# Neural-network predictions for known or invented materials (not first-principles results)

When Na3Sb (P63/mmc) is calculated with ML-DD-r²SCANH with spin-orbit coupling, the estimated E_gap is 1.21 eV.

We ran ML-DD-r²SCANH with spin-orbit coupling on ZnGe(BO3)2 (C2/c) and found that its estimated E_gap is 6.96 eV.

We ran ML-HSE06 on PdSi29N40 (P1) and found that its estimated E_gap is 1.48 eV.

We ran ML-HSE06 on CaHf3Ni2Sb3As (I-42d) and found that its estimated E_gap is 0.36 eV.

We ran ML-HSE06 on Sc2TeS2 (Immm) and found that its estimated E_gap is 1.68 eV.

We ran ML-HSE06 on Rb3Pt2O4 (Cmcm) and found that its estimated E_gap is 0.91 eV.

When RbCuSiTe2Se (Cmcm) is calculated with ML-G0W0 with spin-orbit coupling, the estimated E_gap is 1.87 eV.

When CaHgZn2S4 (Immm) is calculated with ML-HSE06, the estimated E_gap is 1.98 eV.

We ran ML-HSE06 on Mn(CO3)2 (P21/c) and found that its estimated E_gap is 2.93 eV.

We ran ML-HSE06 on Ca2CoO2(OH)2 (R-3m) and found that its estimated E_gap is 3.99 eV.

We ran ML-HSE06 on Ta6Ti4V15Si15 (P-62m) and found that its estimated E_gap is 0.00 eV.

We ran ML-HSE06 on BaLi4As2 (R-3m) and found that its estimated E_gap is 1.26 eV.

When Ag2SnSeS2 (Imm2) is calculated with ML-HSE06, the estimated E_gap is 0.81 eV.

We ran ML-HSE06 on Ba5Sr6Ca2Sb9As (P-1) and found that its estimated E_gap is 0.99 eV.

When AuHgO2 (P21/c) is calculated with ML-HSE06, the estimated E_gap is 1.91 eV.

We ran ML-HSE06 on AlOF (Pmc21) and found that its estimated E_gap is 6.91 eV.

We ran ML-QSGW on TiRuV2Pd6 (R3) and found that its estimated E_gap is 0.59 eV.

When NaLi3ZrNb4Si3O20 (P21/c) is calculated with ML-G0W0 with spin-orbit coupling, the estimated E_gap is 5.41 eV.

We ran ML-HSE06 on GdSiSbO6 (P2/m) and found that its estimated E_gap is 5.28 eV.

We ran ML-HSE06 on Ba6PN2F3 (C2/m) and found that its estimated E_gap is 1.69 eV.

We ran ML-HSE06 on Bi2Sb3 (Cm) and found that its estimated E_gap is 0.00 eV.

When PdS (P63/mmc) is calculated with ML-HSE06, the estimated E_gap is 0.00 eV.

When GaAlS3 (P61) is calculated with ML-DD-r²SCANH with spin-orbit coupling, the estimated E_gap is 4.26 eV.

We ran ML-HSE06 on InSiTe3 (P-31m) and found that its estimated E_gap is 0.96 eV.